| formula | space group | method | cohesive energy [eV/atom] |
|---|---|---|---|
| GaZnGeSb3 | Imm2 | ML-r2SCAN+rVV10 | 2.91 |
| Zn3Mn2CaSr6N3 | P4/mmm | ML-r2SCAN+rVV10 | 3.22 |
| Ir2Pt3 | P63/mmc | ML-r²SCAN | 6.09 |
| TiCrN3 | P2/m | ML-r²SCAN | 5.47 |
| SnTeO4 | Pbam | ML-r²SCAN | 4.19 |
| K3GePPt3 | Cmc21 | ML-r²SCAN | 3.85 |
| TaCaNa3O5 | P-1 | ML-r²SCAN | 5.40 |
| RhPd2Y4La4 | I4/mmm | ML-r²SCAN | 4.66 |
| Be2BaSi3H18 | C2/m | ML-r²SCAN | 2.92 |
| Cu3Pt12Mn | P4/mmm | ML-r²SCAN | 5.41 |
| SrTaH2TeO7F | P21/c | ML-r²SCAN | 5.00 |
| Hf3Ni2IrGa3 | P-62m | ML-r²SCAN | 5.60 |
| Cs3SI | Cmcm | ML-r²SCAN | 2.67 |
| CuLaSbO | P4/nmm | ML-r²SCAN | 5.17 |
| Ca3Si2B6H12O22 | C2/c | ML-r²SCAN | 5.39 |
| Tl2Ag6H | P4/mmm | ML-r²SCAN | 2.50 |
| Sc4At | I41/amd | ML-r2SCAN+rVV10 | 4.08 |
| BiSnTiCa | Pmmm | ML-r2SCAN+rVV10 | 3.79 |
| Ge3O4H4 | Pmmn | ML-r²SCAN | 3.89 |
| CuHgAs4 | C2 | ML-r2SCAN+rVV10 | 2.76 |
| Ru3N | Pnma | ML-r²SCAN | 5.77 |
| TlCaSr | P-31m | ML-r²SCAN | 2.38 |
| Ba3Ge2As4 | C2/c | ML-r2SCAN+rVV10 | 3.97 |
| La4SrBaO8 | Pmc21 | ML-r²SCAN | 6.45 |
| AlGa3Fe6Si4 | Imm2 | ML-r²SCAN | 4.34 |
| Zn4Y3Te2 | C2/m | ML-r²SCAN | 3.37 |
| Ru2In4Sc3O5 | R-3 | ML-r2SCAN+rVV10 | 5.63 |
| AgZn4Mn5 | P4/mmm | ML-r²SCAN | 2.56 |
| RhCu6F12 | R3m | ML-r²SCAN | 3.67 |
| Ti2CdN | C2/m | ML-r²SCAN | 4.92 |
| Bi3Cu6Rb4K2Sb | R-3m | ML-r2SCAN+rVV10 | 2.71 |
| TaW5Mo4 | P4/mmm | ML-r²SCAN | 7.08 |